bilayer AgCN2H3 by ML-r2SCAN+rVV10 (remark: this method failed a lab check) -> separation energy per unit area 0.36 J/m^2
Ti6CO5 [C2/m] by ML-DFT-r2SCAN -> shear modulus G 124 GPa
CdIn2FePbO8 [P-1] by ML-DFT-r2SCAN -> bulk modulus K 147 GPa
amorphous SrBAlSiON (15.3 at.% Sr, 13.8 at.% B, 11.3 at.% Al, 8.9 at.% Si, 10.6 at.% O and 40.1 at.% N) by ML-r2SCAN+rVV10 (remark: a learned potential made the glass) -> density (d) 3.4 g cm⁻³